ML-r2SCAN gives the (1 1 0) Ag2Mg2TeO6 surface [C2/m, No. 12] (from the bulk band edges) an E_vac − E_VBM of 5.36 eV. ML-r2SCAN predicts that the (1 1 0) surface of Rb2BiWO4(PO4) [Ibca, No. 73] (from the bulk band edges) has an E_vac − E_VBM of 6.12 eV.